Machine-learning estimates, not calculations

[estimated r²SCAN+rVV10] tetragonal W5Si3(100) with a monoclinic TaTe2(20-1) overlayer: W_sep = 1.25 J/m^2
[estimated r²SCAN+rVV10] Pm-3n Mo3Si(100) on P63/mmc SrIn2P2(0001) (remark: this method failed a lab check: work of separation): W_sep = 2.84 J/m^2